To the reader: each result here is what a machine-learned model estimates the named functional would give, not a calculation or measurement. Some random noise has been added.

For the Br–N complex (Br_Ge–N_i) in Ge, the binding energy (positive if they attract) (between neutral defects) expected from ML-HSE06 is 2.03 eV.
According to ML-HSE06, the binding energy E_b (> 0 is attractive) for neutral pair from neutral constituents for an interstitial W atom complexed with a Br dopant on a Si site in zinc-blende Si0.5Ge0.5 (ordered alloy phase) equals 1.8 eV.
Question: For Co(0001) in contact with TiN(110) across an interface containing 3.2 atoms/nm² of H (remark: this method has passed no lab check, and failed one on pairs that react), what is the relaxed separation work in ML-r²SCAN+rVV10? Answer: 2.8 J m⁻².
For an interstitial Cl atom located at the Si(001)/PtGe boundary (remark: an idealized interface), ML-r²SCAN gives the segregation energy per dopant atom as -1.59 eV.
With ML-HSE06, the Eb for neutral pair from neutral constituents (positive means attraction) for the sulfur–zirconium complex (S(Ge)–Zr(Si)) in zinc-blende Si0.5Ge0.5 (F-43m, alloy in an ordered configuration) is 2.3 eV.
For the Ta_i defect located at the Si₃Ge(001)/Al₂O₃ boundary (remark: an idealized interface; a learned potential made the glass), the interfacial dopant segregation energy at the ML-r²SCAN level of theory is about -1.8 eV.
The short answer is that the ML-HSE06 trapping energy (energy released when the neutral cluster binds one more neutral interstitial) for an interstitial Mn atom attached to a vacant site bordered by two P in substitutional positions in diamond-cubic Ge (Fd-3m) is 4.0 eV.
ML-HSE06 puts the complex binding energy (positive = bound) for neutral pair from neutral constituents for the Hf_i–In_Si complex in diamond cubic Si (Fd-3m, cubic) at 1.47 eV.
Method: ML-r²SCAN; property: interface segregation energy (lowest-energy interface site minus semiconductor bulk site); structure: the ScGe/SiGe(110) heterointerface hosting an extra Nb atom between lattice sites (remark: an idealized interface); value: -1.2 eV.
The ML-HSE06 data give the pair binding energy (> 0 is attractive) for neutral defects for the Li–S complex (Li_Zr–S_i) in monoclinic zirconium oxide (P21/c) as 4.1 eV.
ML-HSE06 predicts the binding energy (positive if they attract) (between neutral defects) for Pt_i-Cu_i in cubic zinc sulphide to be 1.1 eV.
Going by ML-r²SCAN+rVV10, the work of separation after relaxation for K(110) on TiSi(001) with a sheet density of 7.8e14 Cr atoms per cm² trapped beneath the film (remark: this method has passed no lab check, and failed one on pairs that react) should be 1.0 J m⁻².
For a substitutional B atom at an interface site in the Ni₃B/Si(110) stack (remark: an idealized interface), we find the ML-r²SCAN dopant segregation energy (positive if the dopant prefers the semiconductor interior to every interface site) to be about -0.5 eV.
Going by ML-HSE06, the total vacancy-dopant binding energy for the SnS3V complex in diamond-cubic Ge (Fd-3m) (remark: all defects neutral) should be 6.5 eV.
If ML-HSE06 is used for Be on Ge's site next to Sr on Ge's site in diamond-cubic Ge (Fd-3m), the resulting E_bind (neutral defects, isolated defects minus complex) is 1.7 eV.
